Machine-learning estimates, not calculations

At the ML-predicted r²SCAN+rVV10 level, MgSe(100)/cubic GeTe(100) shows a work of separation of 0.28 J/m2. At the ML-predicted r²SCAN+rVV10 level, NbIr(101)/AuZn(110) shows a work of separation of 3.27 J/m2. At the ML-predicted r²SCAN+rVV10 level, PbTi3O7(101)/CeO2(111) shows a work of separation of 1.16 J/m2. According to ML-predicted r²SCAN+rVV10, Ta2Ni(211)/BeO(11-20) (remark: this method failed a lab check: work of separation) has a work of separation of 1.29 J/m2. At the ML-predicted r²SCAN+rVV10 level, Ag(100)/MgAu(100) shows a work of separation of 2.08 J/m2. According to ML-predicted r²SCAN+rVV10, Ag2F(01-11)/Ti2C(100) has a work of separation of 2.75 J/m2. At the ML-predicted r²SCAN+rVV10 level, Ac(111)/PtSn(10-10) shows a work of separation of 2.28 J/m2. At the ML-predicted r²SCAN+rVV10 level, Pa-3 RuS2(100) on P-4m2 AlInP2(001) [zincblende (100)] shows a work of separation of 1.33 J/m2. At the ML-predicted r²SCAN+rVV10 level, Pb(100)/NbIr3(100) shows a work of separation of 3.05 J/m2. According to ML-predicted r²SCAN+rVV10, Pd(111) on a Si-ended Ti3SiC2(0001) substrate (remark: this method has passed no lab check, and failed one on pairs that react) has a work of separation of 4.72 J/m2. At the ML-predicted r²SCAN+rVV10 level, Ca2PI(0001)/cubic BN(111)A shows a work of separation of 0.31 J/m2. According to ML-predicted r²SCAN+rVV10, Ag3Sn(001)/RbErO2(0001) (remark: this method failed a lab check: work of separation) has a work of separation of 0.37 J/m2. According to ML-predicted r²SCAN+rVV10, ZnGa2O4(100)/SnSe(010) [Cmcm] has a work of separation of 0.87 J/m2. According to ML-predicted r²SCAN+rVV10, I4/mcm Cr5B3(001) on I41/a CaWO4(001) (remark: this method failed a lab check: work of separation) has a work of separation of 2.37 J/m2. According to ML-predicted r²SCAN+rVV10, ScNi2(110)/ZnWO4(010) (remark: this method failed a lab check: work of separation) has a work of separation of 2.08 J/m2. According to ML-predicted r²SCAN+rVV10, Fm-3m Pt(100) on R-3m KLaO2(0001) (remark: this method failed a lab check: work of separation) has a work of separation of 0.69 J/m2. According to ML-predicted r²SCAN+rVV10, Fm-3m Ir2P(111) on Im-3m Fe(111) has a work of separation of 4.9 J/m2. At the ML-predicted r²SCAN+rVV10 level, LuMg(110)/MoGe2(001) shows a work of separation of 3.18 J/m2. At the ML-predicted r²SCAN+rVV10 level, BaTiF6(11-20)/MnO(100) shows a work of separation of 0.7 J/m2. According to ML-predicted r²SCAN+rVV10, RhTe(10-10)/CaZrO3(100) (remark: this method failed a lab check: work of separation) has a work of separation of 0.61 J/m2. According to ML-predicted r²SCAN+rVV10, ErAs(100)/PbTe(100) (remark: this method failed a lab check: work of separation) has a work of separation of 0.62 J/m2. At the ML-predicted r²SCAN+rVV10 level, ZrGe2(010)/Ti8C5(01-12) shows a work of separation of 2.88 J/m2. At the ML-predicted r²SCAN+rVV10 level, ZrNi3(10-10)/AgCuS(100) (remark: this method failed a lab check: work of separation) shows a work of separation of 2.47 J/m2. According to ML-predicted r²SCAN+rVV10, Pm-3m HoHg(111) on Pm-3m LaB6(111) has a work of separation of 2.06 J/m2. At the ML-predicted r²SCAN+rVV10 level, CaF2(110)/K2PtCl6(110) shows a work of separation of 0.22 J/m2. At the ML-predicted r²SCAN+rVV10 level, HoTe(100)/Cu6Sn5(110) shows a work of separation of 1.34 J/m2. According to ML-predicted r²SCAN+rVV10, P63/mmc Mg(0001) on R-3c Ni3C(10-14) has a work of separation of 2.79 J/m2. According to ML-predicted r²SCAN+rVV10, CaGeN2(001)/orthorhombic SrZrO3(010) has a work of separation of 1.66 J/m2. At the ML-predicted r²SCAN+rVV10 level, K2S(111)/Na2PtO2(011) shows a work of separation of 0.5 J/m2. At the ML-predicted r²SCAN+rVV10 level, ScB2(10-11)/SrPd2(110) shows a work of separation of 2.72 J/m2. At the ML-predicted r²SCAN+rVV10 level, GaAs(111)B/Cs2S3(110) shows a work of separation of 0.6 J/m2. According to ML-predicted r²SCAN+rVV10, PdCoO2(0001)/Nb3Sn(111) has a work of separation of 4.79 J/m2.